# Machine-learning estimates for known or invented materials (not calculations)

With ML-r²SCAN+U, we obtain for KAgCl2 (space group Amm2) an estimated band gap of 2.42 eV.
Calculations on orthorhombic MoON(010) (space group No. 59) with ML-RPBE yield an adsorption energy of Cl by RPBE of -0.36 eV.
Calculations on a-Al0.9B0.1O1.5 on top of 4H-SiC with ML-r²SCAN with hybrid band edges (remark: a learned potential made the glass; this method failed a lab check) yield an electron barrier of 1.11 eV.
With ML-r2SCAN, we obtain for monoclinic HGaMoTeO8 (space group No. 3) an electronic permittivity by r2SCAN of 4.16.
With ML-r2SCAN, we obtain for orthorhombic BiTiZr2(101) (space group No. 71) a work function of 3.66 eV.
With ML-r2SCAN, we obtain for Ca-doped Cu at 800 K a free energy of segregation to grain boundaries of -1.33 eV.
With ML-r²SCAN+rVV10, we obtain for triclinic Ag3Lu(C2O4)3·3H2O (space group No. 2) a mean electron effective mass of 8.1 electron masses.
Calculations on orthorhombic Bi2Ca3O7(001) (space group No. 36) with ML-r2SCAN yield an adsorption energy of H2O by r2SCAN of -0.91 eV.